# Predictions of a model fitted to DFT for real and hypothetical materials

At the ML-r2SCAN with hybrid band edges level, amorphous Ta0.9Al0.1O2.4 on monolayer MoSe2 (remark: a learned potential made the glass; this method failed a lab check) shows an electron barrier of 0.68 eV.
At the ML-r²SCAN level, orthorhombic Mg7 Sb2 Si2 in Cmm2 (temperature: 300 K) shows an isotopically pure lattice thermal conductivity of 1.65 W/(m K).
According to ML-HSE06+SOC, the MgS₁₋ₓSeₓ (x = 0.0625)/InₓAl₁₋ₓAs (x = 0.8125) heterojunction grown on MgS₀.₆₈₇₅Se₀.₃₁₂₅(110) (remark: this method failed a lab check) has an electron barrier from the first layer into the second of -0.82 eV.
At the ML-r²SCAN level, Te and O on each other's sites in TeRh3Au5O in R3m (charge: 0) shows an energy to exchange two nearby atoms of 2.19 eV.
At the ML-r2SCAN+rVV10 level, K3Rb4NaSb8O16 in P21 shows a mean lattice thermal conductivity with one isotope of each element at 300 K by the Boltzmann equation in r2SCAN of 0.68 W/(m K).
According to ML-r2SCAN with HSE06 band edges, C on the Sb site (C_Sb) in monoclinic Ir1 Sb2 in P2₁/c (remark: further charges may be stable) has a transition level above valence band (+1/0) of 0.30 eV.
According to ML-r²SCAN, tetragonal Hf9 Mo7 Na1 O6 in P4/mbm has a formation energy of -1.61 eV/atom.
At the ML-r2SCAN+rVV10 level, triclinic Er2 Ge1 S6 Ti1 in P-1 (remark: without LO-TO splitting) shows a highest zone-center phonon of 361 cm-1.